Predictions of a model fitted to DFT for materials that may not exist (not calculations):

Within ML-r²SCAN, Al3Cu deposited on amorphous silica (remark: a learned potential made the glass) is found to have a unrelaxed work of separation of 0.72 J/m². Bi3Zn deposited on amorphous silica was studied in ML-r²SCAN (remark: a learned potential made the glass), where its unrelaxed work of separation equals 0.04 J/m². Within ML-r²SCAN, Ir3Mg deposited on amorphous zirconia, with 2 O/nm² at the interface (remark: a learned potential made the glass) is found to have a unrelaxed work of separation of 3.31 J/m². crystalline AlMo deposited on amorphous silica was studied in ML-r²SCAN (remark: a learned potential made the glass), where its unrelaxed work of separation equals 1.19 J/m².